# Predictions of a model fitted to DFT for possibly hypothetical materials (not simulated directly)

ML-HSE06 on a learned potential's paths gives diffusion of interstitial Ba in Ba5As3F [I4/mcm, No. 140] (ion charge: 2, path: the easiest) an activation energy for migration of 0.2 eV.

ML-r2SCAN+rVV10 predicts that the BaF2(111) [Fm-3m]/BaGeF6(11-20) [R-3m] interface (remark: this method failed a lab check) has an interface separation energy of 0.5 J/m2.

ML-r2SCAN+rVV10 predicts that non-crystalline B54N18Si28 (mass density 2.158 g cm⁻³) (remark: a learned potential made the glass) has a Young's modulus E of 154 GPa.

ML-r2SCAN+rVV10 predicts that Sn3Ir [P42/mnm, No. 136] has a K_0 of 101 GPa.